Estimates for ideal, clean interfaces

BiGaO3(010) on top of ZnPtF6(01-12) by ML-predicted r²SCAN+rVV10 → work per unit area to separate the interface into two free surfaces 0.43 J/m2
SrCaGe(001) on top of MoO3(100) by ML-predicted r²SCAN+rVV10 → work per unit area to separate the interface into two free surfaces 2.19 J/m2